Estimates, from a fitted model

Each compound, then its ML-estimated thermal conductivity [W/m·K]
Sr3Mg2Sb2Fe4As4 = 2.3
Pt0.9Rh0.1 [Fm-3m] = 52
Ru2SSb3 = 4.8
Ta2Fe0.99Mg0.01O6 = 3.4
SbSe2 [P21] = 1.4
ScCoSb = 4.6
Yb3Ga5O12 = 5.9
Ni3K2Se2 = 6.5
Eu2Ta3H2Br17 = 0.67
SrSn2P2 = 2.9
Rb9Al3Cd6As10 = 1.1
RbSrF3 = 2.4
CsNa2P = 1.0
HfCu2S2 = 2.7
NaSc1.4Sb0.6O4 = 3.7
NdEuO3 = 3.6
ZnSnAs0.2P1.8 = 4.3
Ca2Co2Sn = 2.3
TlIn4Ag2S6Br3 = 0.54
PC3Se2Cl = 2.5
TlCl3 = 0.77
BaMg(SiO3)2 = 2.5
La3Eu2Zr2Ta9O34 = 2.3
CsCaGaF6 = 1.8